Estimated by a model fitted to DFT

Formula, Theory, Work of separation [J/m²]
scheelite-type CaZnF4 (001)/tetragonal AgTcO4 (001) interface, ML-r²SCAN+rVV10, 0.8